Output of a DFT surrogate for known or invented materials (not calculations)

ML-HSE06 run on La2FeAlO6 [R-3], (01-12) surface, from the bulk band edges finished: ionization energy = 5.42 eV
ML-r2SCAN+rVV10 run on (011) orthorhombic barium yttrium sodium selenide BaYNaSe3 surface [#63], from the bulk band edges finished: ionization energy = 5.30 eV
ML-HSE06 run on (210) orthorhombic C6H4Ag2N8 surface [#33], from the bulk band edges finished: ionization energy = 6.70 eV
ML-HSE06 run on Rb3NpSb2Te6 [C2/m], (010) surface, from the bulk band edges finished: ionization energy = 4.44 eV
ML-r²SCAN run on (101) orthorhombic cesium rubidium gadolinium fluoride CsRbGd2F8 surface [#62], from the bulk band edges finished: ionization energy = 7.64 eV
ML-r2SCAN+rVV10 run on (11-1) monoclinic GeS3Sr surface [#12], from the bulk band edges finished: ionization energy = 6.00 eV
ML-r²SCAN run on walstromite (BaCa2O9Si3), (001) slab, from the bulk band edges finished: ionization energy = 5.92 eV
ML-HSE06 run on GaNbO4 [P2/c], (011) surface, from the bulk band edges finished: ionization energy = 7.91 eV